Estimated by a model fitted to DFT

ML-r2SCAN+rVV10 run on Cr₃C₂(001) (Pnma) on top of LaZn(110) (Pm-3m) finished: work per unit area to separate the interface into two free surfaces = 3.17 J/m2